# Machine-learning estimates for known or invented materials (not calculations)

Calculations on FrY₂F₇ (Cmmm, No. 65) with ML-DFT-r2SCAN yield an electron band mass of 0.58 mₑ.

With ML-DFT-r2SCAN, we obtain for amorphous SiO₂-Y₂O₃-Ta₂O₅ (molar ratio 79.5:15.1:5.4) (remark: a learned potential made the glass) a predicted band gap Eg including band-tail states of 4.32 eV.

Calculations on HfNiB4 (Pbam) with ML-DFT-r2SCAN yield an ωp of 3.39 eV.

Calculations on the (213̄0) surface plane of Sr₂Rh₁₂Si₇ (P6̄, No. 174) with ML-DFT-r2SCAN yield a specific surface energy of 1.81 J/m^2.